Machine-learning estimates, not calculations

At the ML-predicted HSE06 level, a defect pair of a vanadium interstitial defect and antisite N on the Al sublattice in 2H-aluminum nitride shows an Eb (N_Al (q = 0) + vanadium_i (q = +2) ⇌ (N_Al-vanadium_i) (q = +2), positive = bound) of 3.32 eV.
According to surrogate HSE06, a defect pair of a Nb substitutional on Ga and a Nb substitutional on Ga in hexagonal gallium nitride (remark: shallow levels aren't counted) has a triple donor level (+2/+3) below Ec of 1.94 eV.
According to ML-HSE06, a defect pair of a vanadium interstitial defect and a Cu interstitial defect in diamond cubic silicon has an Eb (Cu_i (q = 0) + vanadium_i (q = 0) ⇌ (Cu_i-vanadium_i) (q = 0), positive = bound) of 0.93 eV.
According to surrogate HSE06, a defect pair of a N substitutional on Si and an As substitutional on Si in 4H-silicon carbide (remark: shallow levels aren't counted) has a donor level (0/+1) above Ev of 1.93 eV.